Estimated by a model fitted to DFT

* bixbyite Y2O3, Mg on the Y site paired with Mg replacing an Y atom: ML-estimated HSE06 reaction energy gain for Mg_Y(0) + Mg_Y(0) → Mg_Y–Mg_Y(0) 1.04 eV
* monoclinic HfO2, fluorine at an oxygen site next to a silicon atom occupying an oxygen site: ML-estimated HSE06 binding energy (positive if they attract) (F_O(+1) + Si_O(0) → F_O–Si_O(+1)) 0.38 eV
* Si2N2O [Cmc21], Sr atom occupying a Si site beside C replacing a Si atom: estimated HSE06 binding energy in the neutral charge state 1.59 eV
* beta-Si3N4, N vacancy beside Na substituting for Si: estimated HSE06 binding energy (positive if they attract) (Na_Si(-3) + v_N(+1) → Na_Si–v_N(-2)) 4.55 eV
* hexagonal La2O3 [P-3m1], nearest-neighbor pair of a F_O substitution and bromine replacing an oxygen atom: estimated HSE06 binding energy (positive if they attract) (Br_O(-1) + F_O(+1) → Br_O–F_O(0)) 0.44 eV
* hexagonal GaN, Cu on the Ga sublattice with interstitial Li as its nearest neighbour: surrogate HSE06 binding energy in the neutral charge state 3.39 eV
* diamond cubic Si [Fd-3m], Sc_Si substitutional defect in the first coordination shell of substitutional Zn on the Si site: surrogate HSE06 defect-pair binding energy for Sc_Si(-1) + Zn_Si(0) → Sc_Si–Zn_Si(-1) 1.38 eV
* α-Al2O3, complex of a Cd atom occupying an Al site and P on the O site: estimated HSE06 binding energy for Cd_Al(-1) + P_O(+1) → Cd_Al–P_O(0) 0.99 eV
* quartz-type GeO2, Sr occupying one Ge site and P on the Ge sublattice on neighbouring sites: ML-estimated HSE06 binding energy (positive if they attract) (P_Ge(+1) + Sr_Ge(-1) → P_Ge–Sr_Ge(0)) 1.62 eV
* alpha-quartz SiO2 [P3221], B on Si's site next to interstitial Cu: surrogate HSE06 binding energy (positive if they attract) (Fermi level at the valence band's top) 0.88 eV
* zinc-blende CdTe [F-43m], Al on Cd's site next to Ge on Cd's site: ML-estimated HSE06 binding energy of the complex formed via Al_Cd(+1) + Ge_Cd(+2) → Al_Cd–Ge_Cd(+3) -0.43 eV
* rhombohedral LaAlO3 [R-3c], complex of Mg on the La site and Mn at a La site: ML-HSE06 binding energy in the neutral charge state 1.15 eV
* monoclinic ZrO2 [P21/c], substitutional lanthanum on the zirconium sublattice next to zinc at a zirconium site: ML-estimated HSE06 reaction energy gain for La_Zr(-1) + Zn_Zr(0) → La_Zr–Zn_Zr(-1) 1.24 eV
* litharge-type SnO, substitutional N on the O sublattice paired with a Zr_Sn substitution: surrogate HSE06 charge-neutral pair binding energy 0.21 eV
* zinc-blende GaAs [F-43m], nearest-neighbour pair of Si occupying one As site and Te at a site normally held by As: ML-estimated HSE06 binding energy (attraction positive) for Si_As(-1) + Te_As(+1) → Si_As–Te_As(0) 0.28 eV
* molybdenite (MoS2) [P63/mmc], single S vacancy and K at a site normally held by Mo side by side: ML-HSE06 stabilization energy of the pair in K_Mo(0) + v_S(0) → K_Mo–v_S(0) 1.92 eV
* bixbyite In2O3, Ge on the In sublattice directly beside a single B atom replacing In: ML-estimated HSE06 binding energy (Fermi level at the host's own trapped hole's level) 0.11 eV
* HfZrO4 [Pc], nearest-neighbor pair of interstitial Co and Al replacing a Zr atom, an ordered alloy: ML-HSE06 binding energy (attraction positive) for Al_Zr(-1) + Co_i(+2) → Al_Zr–Co_i(+1) 1.15 eV
* wurtzite AlN, As on Al's site next to Mn on Al's site: surrogate HSE06 binding energy (positive if they attract) (Fermi level at the valence band's top) -1.57 eV
* 3C-SiC, extra, interstitial H atom beside a Cl_C substitution: ML-predicted HSE06 fixed-charge binding energy for Cl_C(+1) + H_i(-1) → Cl_C–H_i(0) 1.48 eV
* bulk hexagonal BN, Al_B substitution paired with Ca on the B site: ML-predicted HSE06 binding energy for all-neutral constituents 0.72 eV
* diamond, Be atom occupying a C site beside substitutional Be on the C sublattice: surrogate HSE06 reaction energy gain for Be_C(-1) + Be_C(-1) → Be_C–Be_C(-2) 1.24 eV
* anatase TiO2, Sb at a Ti site paired with a W_Ti substitution: surrogate HSE06 binding energy (attraction positive) for Sb_Ti(+1) + W_Ti(+1) → Sb_Ti–W_Ti(+2) -0.09 eV
* bixbyite Sc2O3, Al replacing a Sc atom next to Se on the O site: ML-estimated HSE06 binding energy in the neutral charge state 0.95 eV
* zinc-blende InP [F-43m], one Al atom in place of a host In atom directly beside one Zn atom in place of a host In atom: ML-HSE06 binding energy in the neutral charge state -0.03 eV
* crystalline InGaZnO4, with Ga and Zn ordered in rows, Li_Zn-Lu_In complex: estimated HSE06 binding energy when E_F lies at the conduction band's bottom 0.05 eV
* β-Ga2O3, boron on the gallium site beside an Al_Ga substitution: surrogate HSE06 binding energy of the complex formed via Al_Ga(0) + B_Ga(0) → Al_Ga–B_Ga(0) 0.01 eV
* wurtzite ZnO, Ga on O's site next to Si on Zn's site: ML-predicted HSE06 binding energy (positive if they attract) (Ga_O(+3) + Si_Zn(+2) → Ga_O–Si_Zn(+5)) -2 eV
* rutile SnO2 [P42/mnm], Ca_Sn-Ga_Sn complex: ML-estimated HSE06 defect-pair binding energy for Ca_Sn(-2) + Ga_Sn(-1) → Ca_Sn–Ga_Sn(-3) -0.7 eV